Values estimated by a neural network for possibly hypothetical materials (not first-principles results)

With ML-r2SCAN+rVV10, we obtain for a-AsSe (atomic ratio As:Se = 4:96) (remark: a learned potential made the glass) a density of 4.19 g/cc.
With ML-r2SCAN+rVV10, we obtain for a-La20.1Mg13.1Ti7.8O58.9 (remark: a learned potential made the glass) a density of 5.17 g/cc.
With ML-r2SCAN+rVV10, we obtain for amorphous Co53Si39Zr8 oxide (remark: a learned potential made the glass) a density of 3.83 g/cc.
Calculations on amorphous Si69W27In4 oxide with ML-r2SCAN+rVV10 (remark: a learned potential made the glass) yield a density of 3.47 g/cc.